# Neural-network predictions

MgGa2N4 (#122) by ML-HSE06 with spin-orbit coupling where it matters, averaged at 300 K, over all directions → average hole effective mass (HSE06) 2.13 m_0
half-Heusler ThNiSn(110) on orthorhombic Pt3Ge2(101), fit 3 by ML-r2SCAN+rVV10 (remark: this method failed a lab check) → work of separation (WoS) 2.94 J/m2
PaMgRh2 (Fm-3m) by ML-r2SCAN meta-GGA → estimated energy band gap 0.00 eV
Rb3NaHf3U2Se11 (#111) by ML-r2SCAN+rVV10 → estimated energy band gap 0.00 eV
P63/mmc MoTe2(0001) on R-3m Sr3P2O8(0001) by ML-r2SCAN+rVV10 (remark: this method failed a lab check) → work of separation (WoS) 0.31 J/m2
CrV2B4 (#71), (001)-oriented surface by ML-r2SCAN meta-GGA → γ_surf 3.46 J/m2
CdSb2SeS3 (#8) by ML-HSE06 hybrid DFT → electronic part of the relative permittivity (ε_el) 10.0
SrHfS3 (Pnma), P on S's site, in the growth that favours it most by ML-r2SCAN with HSE06 band edges (remark: further charges may be stable) → midgap formation energy 1.48 eV
KCaTlCl6 (#4), (001)-oriented surface by ML-r2SCAN meta-GGA → E_vac − E_VBM 7.84 eV
LiCl (P63/mmc) by ML-DD-r2SCANH with spin-orbit coupling → estimated energy band gap 9.80 eV
F-43m GaP(110) on P-3m1 ZrSe2(0001) by ML-r2SCAN+rVV10 with HSE06 band edges → valence band offset (GaP relative to ZrSe2) 0.08 eV
GaNi2Ge6Se3O8 (#216) by ML-DFT (PBEsol) → formation energy -1.00 eV/atom